Calculated results with some random noise added

| Compound | System | Method | Binding energy (positive if they attract) (Na_Cu(0) + H_i(0) → Na_Cu–H_i(0)) [eV] |
|---|---|---|---|
| cuprite Cu2O | H_i interstitial beside sodium substituting for copper | approximate HSE06 | 0.53 |